Surrogate-model predictions

Q: What does ML-predicted r²SCAN+rVV10 give for trigonal Ti₂O(0001)/B2 HoHg(111)?
A: The work of separation per unit area is 3.13 J/m^2.

Q: What does ML-predicted r²SCAN+rVV10 give for trigonal Ti₆O(0001)/β-Co(111)?
A: The work of separation per unit area is 5.24 J/m^2.

Q: What does ML-predicted r²SCAN+rVV10 give for Fm-3m BaS(100) on Pnma BeAl2O4(010)?
A: The work of separation per unit area is 1.32 J/m^2.

Task: estimate the ML-predicted r²SCAN+rVV10 result for TiAl(101) on TiB(210) (FeB structure) (remark: this method has passed no lab check, and failed one on pairs that react).
Answer: interface separation energy 4.02 J/m^2

Task: estimate the ML-predicted r²SCAN+rVV10 result for orthorhombic CaSO₄(001)/rhombohedral KHoS₂(0001).
Answer: work of separation per unit area 0.23 J/m^2

Q: What does ML-predicted r²SCAN+rVV10 give for P21/m Pt6Si5(001) on Pnma SnSe(100) (remark: this method failed a lab check: work of separation)?
A: The work of separation per unit area is 1.11 J/m^2.

Q: What does ML-predicted r²SCAN+rVV10 give for cubic ZnSe(110)/hexagonal LiO(0001)?
A: The work of separation per unit area is 0.51 J/m^2.

Task: estimate the ML-predicted r²SCAN+rVV10 result for Pm-3m Pd3Sn(111) on P63/mcm Mn5Ge3(10-10).
Answer: work of separation per unit area 2.57 J/m^2

Task: estimate the ML-predicted r²SCAN+rVV10 result for orthorhombic TiGe₂(010)/rhombohedral Sb₂Te₃(0001) (remark: this method failed a lab check: work of separation).
Answer: work of separation per unit area 0.59 J/m^2

Task: estimate the ML-predicted r²SCAN+rVV10 result for tetragonal FePd(001)/cubic V₃Sn(110).
Answer: work of separation per unit area 5.92 J/m^2

Q: What does ML-predicted r²SCAN+rVV10 give for tetragonal CoSn₂(101)/hexagonal Y₅Ge₃(10-10)?
A: The work of separation per unit area is 2.26 J/m^2.

Q: What does ML-predicted r²SCAN+rVV10 give for cubic LuPd(111)/rhombohedral CsICl₂(01-12) (remark: this method failed a lab check: work of separation)?
A: The work of separation per unit area is 2.45 J/m^2.

Task: estimate the ML-predicted r²SCAN+rVV10 result for Au(111) on Ta-ended Ta2AlC(0001) (211 MAX structure) (remark: this method has passed no lab check, and failed one on pairs that react).
Answer: interface separation energy 3.98 J/m^2

Q: What does ML-predicted r²SCAN+rVV10 give for P63/mmc Ru(0001) on Cmcm CaTi2O4(021)?
A: The work of separation per unit area is 3.51 J/m^2.

Task: estimate the ML-predicted r²SCAN+rVV10 result for hexagonal Mg(0001)/tetragonal ZnF₂(101) (remark: this method failed a lab check: work of separation).
Answer: work of separation per unit area 1.91 J/m^2

Task: estimate the ML-predicted r²SCAN+rVV10 result for CsCl-type TbMg(110)/tetragonal NbP(103).
Answer: work of separation per unit area 2.57 J/m^2

Task: estimate the ML-predicted r²SCAN+rVV10 result for Pd(111)/WB(112) (remark: this method has passed no lab check, and failed one on pairs that react).
Answer: interface separation energy 4.15 J/m^2

Task: estimate the ML-predicted r²SCAN+rVV10 result for cubic Li₂S(110)/tetragonal BaSrTi₂O₆(100) [perovskite (110)].
Answer: work of separation per unit area 0.85 J/m^2

Q: What does ML-predicted r²SCAN+rVV10 give for P63/m Nb3S4(10-10) on Pnnm Ti2Se(110)?
A: The work of separation per unit area is 2.77 J/m^2.

Q: What does ML-predicted r²SCAN+rVV10 give for trigonal Ni₂In₃(0001)/orthorhombic PtGe₂(110)?
A: The work of separation per unit area is 1.79 J/m^2.

Q: What does ML-predicted r²SCAN+rVV10 give for Pm-3m ScPt3(110) on Fm-3m PbF2(110) (remark: this method failed a lab check: work of separation)?
A: The work of separation per unit area is 1.74 J/m^2.

Q: What does ML-predicted r²SCAN+rVV10 give for Al(001)/C-terminated Ti₃AlC(111) (remark: this method has passed no lab check, and failed one on pairs that react)?
A: The interface separation energy is 3.31 J/m^2.

Task: estimate the ML-predicted r²SCAN+rVV10 result for P63/mmc Zr(10-11) on Fd-3m YNi2(111).
Answer: work of separation per unit area 3.36 J/m^2

Task: estimate the ML-predicted r²SCAN+rVV10 result for hexagonal TiSe(10-10)/hexagonal Pd₂Ge(10-10).
Answer: work of separation per unit area 2.02 J/m^2